Machine-learning estimates, not calculations

The P_{C}–H_{i} pair in zinc-blende silicon carbide was studied in ML-estimated HSE06, where its binding energy (positive if they attract) (between neutral defects) equals 1.81 eV.
The Ge_{Si}–I_{O} pair in α-quartz silica was studied in ML-predicted HSE06, where its binding energy (positive if they attract) (between neutral defects) equals 1.37 eV.
The S_{O}–Y_{Ga} pair in beta-gallium oxide was studied in ML-predicted HSE06, where its binding energy (positive if they attract) (between neutral defects) equals -0.36 eV.
Migration of the B interstitial in wurtzite gallium nitride (space group P63mc, hexagonal) (-1 charge state) was studied in ML-r²SCAN, where its migration barrier equals 1.71 eV.
Ti on Mo's site next to W on Mo's site in 2H-MoS2 (space group P63/mmc) was studied in estimated HSE06 (remark: shallow levels aren't counted), where its transition level above valence band (-1/-2) equals 0.66 eV.
Within ML-HSE06, the B_{Hf}–Hf_{i} pair in monoclinic hafnium oxide (space group P21/c, monoclinic) (remark: shallow levels aren't counted) is found to have a transition level above valence band (-1/-2) of 5.32 eV.
Within surrogate HSE06, the Ca_{Al}–Zn_{Al} pair in alpha-alumina (space group R-3c, rhombohedral) (remark: shallow levels aren't counted) is found to have a transition level above valence band (0/-1) of 1.18 eV.
The V_{O}–Li_{i} pair in α-quartz germanium dioxide (space group P3121, trigonal) was studied in ML-predicted HSE06, where its binding energy (positive if they attract) (between neutral defects) equals 0.49 eV.
Within ML-estimated HSE06, Ti on Zr's site next to interstitial Cr in monoclinic ZrO2 (space group P21/c) (remark: shallow levels aren't counted) is found to have a transition level below conduction band (+4/+3) of 4.99 eV.
Within estimated HSE06, the Mo_{Ti}–V_{Ti} pair in anatase titanium dioxide is found to have a binding energy (positive if they attract) (Mo_Ti(+2) + v_Ti(-4) → Mo_Ti–v_Ti(-2)) of 1.22 eV.
The Ca_{Sn}–Ga_{O} pair in rutile tin dioxide (space group P42/mnm, tetragonal) was studied in estimated HSE06 (remark: shallow levels aren't counted), where its transition level above valence band (+3/+1) equals 1.6 eV.
Within ML-predicted HSE06, V_{P}-mediated C_{P} diffusion in zinc-blende indium phosphide (space group F-43m, cubic) (neutral) is found to have a migration barrier of 2.19 eV.
C on Mg's site next to P on O's site in MgO (space group Fm-3m) was studied in surrogate HSE06, where its binding energy (positive if they attract) (C_Mg(0) + P_O(-1) → C_Mg–P_O(-1)) equals 2.9 eV.
The Ca_{Zn}–Sn_{Zn} pair in wurtzite zinc oxide was studied in ML-predicted HSE06, where its binding energy (positive if they attract) (between neutral defects) equals 0.03 eV.
The Fe_{Al}–Mn_{Al} pair in wurtzite aluminum nitride was studied in estimated HSE06, where its binding energy (positive if they attract) (Fe_Al(0) + Mn_Al(+2) → Fe_Al–Mn_Al(+2)) equals -0.01 eV.
Within ML-predicted r²SCAN, migration of the Ga interstitial in cuprite cuprous oxide (space group Pn-3m, cubic) (+3 charge state) is found to have a migration barrier of 0.55 eV.
The Hf_{Ge}–P_{Si} pair in zinc-blende SiGe (an ordered alloy) was studied in ML-HSE06, where its binding energy (positive if they attract) (Hf_Ge(0) + P_Si(+1) → Hf_Ge–P_Si(+1)) equals 0.38 eV.
Migration of the Ta interstitial in zinc-blende ZnSe (space group F-43m, cubic) (+3 charge state) was studied in ML-predicted r²SCAN, where its migration barrier equals 1.32 eV.
Within estimated HSE06, the Te_{As}–As_{i} pair in zinc-blende gallium arsenide (remark: shallow levels aren't counted) is found to have a transition level below conduction band (+1/0) of 0.92 eV.
The Cd_{i}–Li_{i} pair in zinc-blende cadmium telluride (space group F-43m, cubic) was studied in ML-predicted HSE06, where its binding energy (positive if they attract) (Cd_i(+2) + Li_i(+1) → Cd_i–Li_i(+3)) equals -0.53 eV.